Estimated by a model fitted to DFT

ZrGe (001) (Pnma)/GaAs (111)B (F$\bar{4}$3m) by surrogate r2SCAN+rVV10 (remark: this method failed a lab check: work of separation) => work of separation 1.7 J m-2